According to ML-DFT-r2SCAN, Sc4IrSb [P21/m] has a reflectance (650 nm) of 46 %.

At the ML-DFT-r2SCAN level, Ca5CuHf4 [P4/mmm] shows a hydrostatic bulk modulus of 38 GPa.

According to ML-r²SCAN shifted to the HSE06 gap, triclinic GdC₂SClO₅ [P1̄] has a Abbe number of 45.

According to ML-DFT-r2SCAN, monoclinic Ga₅Se₃S₂F₅ [C2] has a cohesive energy of 3.8 eV/atom.